These calculated values have been blurred a little, so none is exact

With approximate HSE06, we obtain for the complex formed by Si incorporated on the Hf sublattice and Ti incorporated on the Hf sublattice in monoclinic hafnia (P2_1/c) (remark: some electrons of Si_Hf–Ti_Hf(-3) may be the host's own; Si_Hf–Ti_Hf(-4) may not be converged) a transition level above valence band (-3/-4) of 5.15 eV.

Calculations on Si on Al's site next to a vacancy of Al in θ-Al2O3 (C2/m) with approximate HSE06 (remark: the host may rearrange around Si_Al–v_Al(-1)) yield a transition level above valence band (-1/-2) of 1.99 eV.